crystal  space group  system  functional  energy to exchange two nearby atoms [eV]
cubic MnCr2Te4  Fd-3m  one chromium and one manganese atom with their lattice sites swapped, charge: 0  ML-r²SCAN  1.07
cubic SnV2  Fd-3m  one tin and one vanadium atom with their lattice sites swapped, charge: 0  ML-r²SCAN  2.22
triclinic GaCo8Bi4B3O20  P-1  one cobalt and one bismuth atom with their lattice sites swapped, charge: 0  ML-r2SCAN+U  1.76
tetragonal Li2MgInCu2  P-4m2  one indium and one lithium atom with their lattice sites swapped, charge: 0  ML-r²SCAN  0.65